Rough figures, taken from calculations and perturbed at random

Calculations on Te at an As site beside Ga on the As site in zinc-blende GaAs with approximate HSE06 yield a binding energy when E_F lies at mid-gap of 0.48 eV.

With approximate HSE06, we obtain for the Al-on-Hf substitution adjacent to In on the Hf sublattice in monoclinic HfO2 (remark: the host may rearrange around Al_Hf–In_Hf(+1); a lower state of Al_Hf–In_Hf(+1) may be missing; the host may rearrange around Al_Hf(+1)) an association energy for Al_Hf(+1) + In_Hf(0) → Al_Hf–In_Hf(+1) of 1.71 eV.

With approximate HSE06, we obtain for a complex of F substituting for O and a vacancy left by a missing In atom at nearest-neighbour separation in bixbyite In2O3 (space group Ia-3) (remark: the host may rearrange around F_O–v_In(+2); the host may rearrange around F_O–v_In(+1)) a E(+2/+1) − E_VBM of 0.64 eV.

Calculations on a nearest-neighbor pair of a Sc_Hf substitution and nitrogen substituting for oxygen in Hf0.5Zr0.5O2 in hafnia's polar orthorhombic form, with Hf and Zr in alternate (001) planes with approximate HSE06 yield a distance of the +1/0 level below the conduction band of 3.32 eV.

Calculations on B at a Si site next to Sn replacing a Si atom in alpha-quartz SiO2 (space group P3221) with approximate HSE06 (remark: the host may rearrange around B_Si–Sn_Si(-3); B_Si–Sn_Si(-3) may not be converged) yield a defect-pair binding energy for B_Si(-1) + Sn_Si(-1) + e⁻ → B_Si–Sn_Si(-3) of 0.64 eV.

With approximate HSE06, we obtain for the C-on-O substitution directly beside Sr substituting for Zr in monoclinic ZrO2 a E(-1/-2) − E_VBM of 2.98 eV.

With approximate HSE06, we obtain for interstitial H next to N at a site normally held by O in θ-Al2O3 a neutral complex dissociation energy of 4.66 eV.

With approximate HSE06, we obtain for silicon on the boron site beside boron in place of one nitrogen atom in h-BN (space group P63/mmc) a 0/-1 charge-state transition energy above the VBM of 2.56 eV.